Surrogate-model predictions

ML-hybrid DFT (HSE06) run on sinoite (Si₂N₂O), tin-vacancy pair (SnSi–VSi) finished: binding energy (positive = bound) for EF at the CBM = -2.36 eV